Rough figures, taken from calculations and perturbed at random.

If you need the top of the highest hop in which the guest moves for V$_{O}$-mediated F$_{O}$ diffusion in hafnium(IV) silicate (I4$_{1}$/amd, no. 141, zircon-type, 1+ charge state), approximate HSE06 gives 4.23 eV.
We report the approximate HSE06 top of the highest hop in which the guest moves for V$_{Zn}$-mediated Cu$_{Zn}$ diffusion in zinc monoselenide (2- charge state, unpaired electrons: 1) as about 1.21 eV.
For V$_{Y}$-mediated In$_{Y}$ diffusion in yttrium sesquioxide (Ia$\bar{3}$, no. 206, bixbyite, 3- charge state), the top of the highest hop in which the guest moves expected from approximate HSE06 is 1.84 eV.
Property: top of the highest hop in which the guest moves; system: V$_{Nb}$-mediated Ag$_{Nb}$ diffusion in columbium; approximate r2SCAN value: about 0.53 eV.
Checked the approximate r2SCAN top of the highest hop in which the guest moves for V$_{La}$-mediated B$_{La}$ diffusion in lanthanum sesquioxide (P$\bar{3}$m1, no. 164, hexagonal, 3- charge state) and got 1.6 eV.
Approximate r2SCAN predicts the top of the highest hop in which the guest moves for V$_{Cu}$-mediated Ti$_{Cu}$ diffusion in copper to be 0.5 eV.
With approximate r2SCAN, the top of the highest hop in which the guest moves for V$_{Zr}$-mediated Cu$_{Zr}$ diffusion in zirconium(III) nitride (Fm$\bar{3}$m, no. 225, rock-salt) is about 2.87 eV.
According to approximate r2SCAN, the top of the highest hop in which the guest moves for In migration by the vacancy mechanism in AlN (P63mc, wurtzite, on Al's site, paired with a vacancy of Al, charge -3) equals about 0.78 eV.
The approximate HSE06 result for the top of the highest hop in which the guest moves of As migration by the vacancy mechanism in Si3N4 (P63/m, β-phase, on N's site, paired with a vacancy of N, charge +1) is about 4.22 eV.
